Estimates for ideal, clean interfaces

Crystal  Method  Remark  Result
rhombohedral Ti5Al2C3(0001) deposited on rhombohedral NaLuS2(10-14)  ML-r2SCAN+rVV10  this method failed a lab check: work of separation  work per unit area to separate the interface into two free surfaces 1.62 J m-2
P42/mnm CrO2(100) on Pm-3m NbO(100)  ML-r2SCAN+rVV10  -  work per unit area to separate the interface into two free surfaces 3.71 J m-2
Ni(001) on Al-terminated Ta2AlC(0001)  ML-r2SCAN+rVV10  this method has passed no lab check, and failed one on pairs that react  reversible work per unit area to separate the interface into two free surfaces 4.63 J m-2
Cr(110) on W2B(101)  ML-r2SCAN+rVV10  this method has passed no lab check, and failed one on pairs that react  reversible work per unit area to separate the interface into two free surfaces 4.59 J m-2